Machine-learning estimates, not calculations

tetragonal K2PtCl4(201) grown on cubic LiCl(100) was studied in surrogate r2SCAN+rVV10, where its work of separation W_sep equals 0.24 J/m².
tetragonal In(110) grown on tetragonal CuPN2(110) was studied in surrogate r2SCAN+rVV10 (remark: this method failed a lab check: work of separation), where its work of separation W_sep equals 1.28 J/m².
Within surrogate r2SCAN+rVV10, cubic Li(100) grown on cubic Ca3SnO(100) (remark: this method failed a lab check: work of separation) is found to have a work of separation W_sep of 0.89 J/m².
an Ir(001)/zircon-type ZrSiO4(101) stack was studied in surrogate r2SCAN+rVV10 (remark: this method failed a lab check: a work of adhesion's change between two substrates), where its work of separation W_sep equals 1.6 J/m².
Within surrogate r2SCAN+rVV10, I41md NbAs(103) on Pm-3m MgPd(111) is found to have a work of separation W_sep of 2.16 J/m².
Within surrogate r2SCAN+rVV10, cubic PdCu3(110) grown on cubic YB12(111) is found to have a work of separation W_sep of 3.85 J/m².
tetragonal Nb4N5(100) grown on tetragonal HfSiS(001) was studied in surrogate r2SCAN+rVV10, where its work of separation W_sep equals 1.09 J/m².
tetragonal PdHg(110) grown on cubic CaF2(111) was studied in surrogate r2SCAN+rVV10 (remark: this method failed a lab check: work of separation), where its work of separation W_sep equals 0.3 J/m².
Within surrogate r2SCAN+rVV10, monoclinic Pd5B2(100) grown on cubic DyH2(110) is found to have a work of separation W_sep of 2.93 J/m².
Within surrogate r2SCAN+rVV10, hexagonal MnSb(10-10) grown on orthorhombic CoAsS(010) (remark: this method failed a lab check: work of separation) is found to have a work of separation W_sep of 1.18 J/m².
Within surrogate r2SCAN+rVV10, hexagonal RhTe(10-10) grown on rhombohedral PtCoO2(11-20) is found to have a work of separation W_sep of 1.19 J/m².
Fd-3m Bi2Ir2O7(111) on P4/mmm TiAl(101) was studied in surrogate r2SCAN+rVV10, where its work of separation W_sep equals 4.23 J/m².
Within surrogate r2SCAN+rVV10, P63/mmc MnBi(10-10) on R-3c Al2O3(0001) (remark: this method failed a lab check: work of separation) is found to have a work of separation W_sep of 0.49 J/m².
Within surrogate r2SCAN+rVV10, monoclinic AlNbO4(20-1) grown on rhombohedral Sr3P2O8(01-12) is found to have a work of separation W_sep of 1.07 J/m².
Within surrogate r2SCAN+rVV10, tetragonal Ti5Se4(100) grown on hexagonal CdBr2(0001) [4H polytype] (remark: this method failed a lab check: work of separation) is found to have a work of separation W_sep of 0.25 J/m².
tetragonal TiAl3(101) grown on hexagonal AlN(11-20) was studied in surrogate r2SCAN+rVV10 (remark: this method failed a lab check: work of separation), where its work of separation W_sep equals 2.55 J/m².